Estimated by a model fitted to DFT

When RbHoSe2(10-14) [R-3m] covered by Dy(0001) [P63/mmc] is calculated with ML-predicted r²SCAN+rVV10 (remark: this method failed a lab check: work of separation), the work of separation is 1.2 J/m².

We ran ML-predicted r²SCAN+rVV10 on BaBr2(001) [Pnma] covered by Nb21S8(100) [I4/m] (remark: this method failed a lab check: work of separation) and found that its work of separation is 0.9 J/m².

We ran ML-predicted r²SCAN+rVV10 on Sr3P4(010) [Fdd2] covered by CaCd2Sb2(01-11) [P-3m1] and found that its work of separation is 0.5 J/m².

When Pt2Ge3(100) [Pnma] covered by Ti2InN(0001) [P63/mmc] is calculated with ML-predicted r²SCAN+rVV10, the work of separation is 4.3 J/m².

When La2O2Se(0001) [P-3m1] covered by NbGe2(10-11) [P6222] is calculated with ML-predicted r²SCAN+rVV10 (remark: this method failed a lab check: work of separation), the work of separation is 1.1 J/m².

When Ru7B3(0001) [P63mc] covered by YPt2(100) [Fd-3m] is calculated with ML-predicted r²SCAN+rVV10, the work of separation is 3.7 J/m².

When a film of Al(001) on NbSi2(11−21) is calculated with ML-predicted r²SCAN+rVV10 (remark: this method has passed no lab check, and failed one on pairs that react), the work of separation is 2.6 J/m².

We ran ML-predicted r²SCAN+rVV10 on Gd3NbO7(010) [Cmcm] covered by NbIr3(100) [Pm-3m] (remark: this method failed a lab check: work of separation) and found that its work of separation is 1.4 J/m².

We ran ML-predicted r²SCAN+rVV10 on SnO2(100) [P42/mnm] covered by YPtSb(100) [F-43m] and found that its work of separation is 1.8 J/m².

When P21/m ZrTe3(001) on R-3m Y2C(0001) is calculated with ML-predicted r²SCAN+rVV10, the work of separation is 2.1 J/m².

We ran ML-predicted r²SCAN+rVV10 on CuInSe2(101) [I-42d] covered by CuScS2(11-20) [P3m1] and found that its work of separation is 0.8 J/m².

When a film of Cu(001) on Si-terminated La2SiO5(010) is calculated with ML-predicted r²SCAN+rVV10 (remark: this method failed a lab check: a work of adhesion's change between two substrates), the work of separation is 0.9 J/m².

We ran ML-predicted r²SCAN+rVV10 on MgCl2(0001) [P-3m1] covered by FeSi(100) [P213] and found that its work of separation is 0.3 J/m².

When NbRuSb(110) [F-43m] covered by MoO3(100) [Pnma] is calculated with ML-predicted r²SCAN+rVV10, the work of separation is 2.1 J/m².

We ran ML-predicted r²SCAN+rVV10 on P-6m2 MoC(11-20) on Fd-3m SrPd2(100) and found that its work of separation is 2.7 J/m².

We ran ML-predicted r²SCAN+rVV10 on LuIr2(111) [Fd-3m] covered by CuAu(110) [P4/mmm] and found that its work of separation is 3.4 J/m².